Formula; Case; Method; Defect formation energy [eV]
zinc-blende aluminum nitride; neutral vacancy on the nitrogen sublattice, N-rich; ML-r²SCAN; 6.17